Task: estimate the ML-r²SCAN with HSE06 band edges result for CuSe2 on 4H-SiC(000-1) (remark: this method failed a lab check).
Answer: E$_{c}$ − E$_{F}$ at the interface 1.91 eV

Q: What does ML-r²SCAN with HSE06 band edges give for the PdH/Ga$_{2}$AsSb (001) contact (remark: this method failed a lab check)?
A: The E$_{c}$ − E$_{F}$ at the interface is 0.14 eV.

Q: What does ML-r²SCAN with HSE06 band edges give for the Sm/c-BN (001) contact (remark: this method failed a lab check; 4f levels left out)?
A: The E$_{c}$ − E$_{F}$ at the interface is 3.48 eV.

Task: estimate the ML-r²SCAN with HSE06 band edges result for PdGa on GaN(0001) (remark: this method failed a lab check).
Answer: E$_{c}$ − E$_{F}$ at the interface 1.16 eV

Q: What does ML-r²SCAN with HSE06 band edges give for Zr2Pd on AlN(000-1) (remark: this method failed a lab check)?
A: The E$_{c}$ − E$_{F}$ at the interface is 1.34 eV.

Q: What does ML-r²SCAN with HSE06 band edges give for Fe3Si on ZnO(0001) (remark: this method failed a lab check)?
A: The E$_{c}$ − E$_{F}$ at the interface is -0.37 eV.

Q: What does ML-r²SCAN with HSE06 band edges give for the Ti$_{3}$Pd$_{5}$/Ge (110) contact (remark: this method failed a lab check)?
A: The E$_{c}$ − E$_{F}$ at the interface is 0.55 eV.

Q: What does ML-r²SCAN with HSE06 band edges give for the WP$_{2}$/InAlAs$_{2}$ (001) contact (remark: this method failed a lab check)?
A: The E$_{c}$ − E$_{F}$ at the interface is 0.61 eV.

Task: estimate the ML-r²SCAN with HSE06 band edges result for the Ti$_{2}$AlN/Ge (001) contact (remark: this method failed a lab check).
Answer: E$_{c}$ − E$_{F}$ at the interface 0.47 eV

Task: estimate the ML-r²SCAN with HSE06 band edges result for InBi on β-Ga2O3(-201) (remark: this method failed a lab check).
Answer: E$_{c}$ − E$_{F}$ at the interface 0.61 eV

Task: estimate the ML-r²SCAN with HSE06 band edges result for V2H on GaSb(001) (remark: this method failed a lab check).
Answer: E$_{c}$ − E$_{F}$ at the interface 0.39 eV

Q: What does ML-r²SCAN with HSE06 band edges give for the NiZn/AlGaN$_{2}$ (000$\bar{1}$) contact (remark: this method failed a lab check)?
A: The E$_{c}$ − E$_{F}$ at the interface is 2.40 eV.

Task: estimate the ML-r²SCAN with HSE06 band edges result for the RuB$_{2}$/GaN (0001) contact (remark: this method failed a lab check).
Answer: E$_{c}$ − E$_{F}$ at the interface 1.14 eV

Q: What does ML-r²SCAN with HSE06 band edges give for ZrAs on AlN(10-10) (remark: this method failed a lab check)?
A: The E$_{c}$ − E$_{F}$ at the interface is 2.40 eV.

Q: What does ML-r²SCAN with HSE06 band edges give for the LaRu$_{2}$/ZnS (110) contact (remark: this method failed a lab check)?
A: The E$_{c}$ − E$_{F}$ at the interface is 0.91 eV.

Q: What does ML-r²SCAN with HSE06 band edges give for Ru2Si on 3C-SiC(001) (remark: this method failed a lab check)?
A: The E$_{c}$ − E$_{F}$ at the interface is 0.62 eV.

Task: estimate the ML-r²SCAN with HSE06 band edges result for the TiTe/InP (001) contact (remark: this method failed a lab check).
Answer: E$_{c}$ − E$_{F}$ at the interface 0.23 eV

Task: estimate the ML-r²SCAN with HSE06 band edges result for the PdCu$_{3}$/GaP (001) contact (remark: this method failed a lab check).
Answer: E$_{c}$ − E$_{F}$ at the interface 1.26 eV

Task: estimate the ML-r²SCAN with HSE06 band edges result for the VSb$_{2}$/O-terminated diamond (110) contact (remark: this method failed a lab check).
Answer: E$_{c}$ − E$_{F}$ at the interface 3.31 eV

Task: estimate the ML-r²SCAN with HSE06 band edges result for the ZrMo$_{2}$/AlGaAs$_{2}$ (001) contact (remark: this method failed a lab check).
Answer: E$_{c}$ − E$_{F}$ at the interface 0.74 eV

Task: estimate the ML-r²SCAN with HSE06 band edges result for the Zr$_{2}$Rh/AlGaN$_{2}$ (0001) contact (remark: this method failed a lab check).
Answer: E$_{c}$ − E$_{F}$ at the interface 1.05 eV

Task: estimate the ML-r²SCAN with HSE06 band edges result for the Pb/F-terminated diamond (001) contact (remark: this method failed a lab check).
Answer: E$_{c}$ − E$_{F}$ at the interface 1.16 eV

Q: What does ML-r²SCAN with HSE06 band edges give for the Zn/β-Ga$_{2}$O$_{3}$ (001) contact (remark: this method failed a lab check)?
A: The E$_{c}$ − E$_{F}$ at the interface is 0.69 eV.

Task: estimate the ML-r²SCAN with HSE06 band edges result for Nb3Ir on Si(111), with segregated In (remark: this method failed a lab check).
Answer: E$_{c}$ − E$_{F}$ at the interface 0.48 eV